Crystal  Space group  Method  ρλ along the worst axis [×10⁻¹⁶ Ω m²]
HfTi₂Mo  Immm, orthorhombic  ML-r²SCAN  15
CaPdSn4  Cmcm  ML-r²SCAN  19
Cr₂Ni₃Rh₄  C2/m, monoclinic  ML-r²SCAN  13
TlV₅Hg₈  C2/m, monoclinic  ML-r2SCAN+rVV10  62
W₃Co₄Ca  P4/mmm, tetragonal  ML-r²SCAN  64
YPd₈  I4/mmm, tetragonal  ML-r²SCAN  10
Ba2Zn3In4Cu4Ag5  R3m  ML-r²SCAN  32
HfZr₅C₄  C2/m, monoclinic  ML-r²SCAN  37